Estimates, from a fitted model

compound | ML-estimated fundamental band gap [eV]
ZnMg2S3: 4.31
SnH5CI2.45Br0.55N2: 1.70
RbEuPSe4: 1.93
Ag2Al2GeO6: 3.39
Al0.47In0.53N (No. 186): 2.68
GeBi4Mo2O14: 2.83
Sm3Al5O12 (No. 230): 6.05
BaCa5S6: 4.13
SrNb2Sb2O9: 3.40
NaI0.2Cl0.8O3 (P213): 5.94
AlClSb2Se4: 1.47
SnS0.1Te0.9: 0.27
Na0.3K0.7Ga2BiO5: 3.44
Ti0.2Sn0.8WO4: 2.38
Hg(ScSe2)2: 1.01
Er3AlS6: 2.98
BaCu2Si0.1Ge0.9Se4: 1.95